Learned estimates of DFT results for real and hypothetical materials (not first-principles results).

* amorphous Zr49Si46Sr5 oxide: ML-r²SCAN with HSE06's shift (remark: a learned potential made the glass; this method failed a lab check) estimated Tauc gap 5.55 eV
* BaSr5AlCo5Ag6 (space group Cmmm), Ag and Sr on each other's sites, charge: 0: ML-r2SCAN formation energy of a pair of neighbouring anti-site defects 1.43 eV
* bcc Nb, isolated S solute atom: ML-r2SCAN heat of solution with respect to the pure elemental solute -0.95 eV
* Fm-3m BaSe(100) on Fd-3m Si(110), fit 2: ML-r²SCAN+rVV10 (remark: this method failed a lab check) ideal work of separation (W_sep) 0.63 J/m2
* VNF2 (space group Cmc21), (010) surface, from the bulk band edges: ML-HSE06 ionization energy 9.17 eV
* Re(0001) on SrO(110) (rock salt structure): ML-r²SCAN+rVV10 (remark: this method failed a lab check) separation work 1.50 J/m2
* KFrTeF6 (space group No. 143): ML-r2SCAN mh* 9.9 m0
* Co3Fe on amorphous HfO2: ML-r2SCAN (remark: a learned potential made the glass) rigid work of separation 2.08 J/m2
* Na7O2I3 (space group No. 2): ML-r2SCAN mh* 11.6 m0
* Ir2Rh5Cr (space group No. 139): ML-r2SCAN ΔEf -0.08 eV per atom
* melt-quenched amorphous silicon aluminum oxynitride (Si0.93Al0.07O1.658N0.205): ML-r²SCAN with HSE06's shift (remark: a learned potential made the glass; this method failed a lab check) estimated Tauc gap 6.45 eV
* Cu10Ge5Te20Rh2Au3 (space group No. 21): ML-r²SCAN+rVV10 shear modulus μ 21.3 GPa
* melt-quenched amorphous Te0.39Mg0.34Se0.27: ML-r²SCAN+rVV10 (remark: a learned potential made the glass) formation energy E_f -0.68 eV per atom
* ScCsP2S7(2 0 -3) slab (space group No. 5), from the bulk band edges: ML-HSE06 ionization energy 6.52 eV
* AuTc5Zr6 (space group No. 164): ML-r2SCAN Drude plasma frequency 4.55 eV
* CoInSrS4 (space group No. 14): ML-HSE06 estimated band gap 1.93 eV